Q: What does ML-r2SCAN give for Au2Sc (I41/amd)?
A: The universal anisotropy index (5G_V/GR + KV/KR − 6) is 0.75.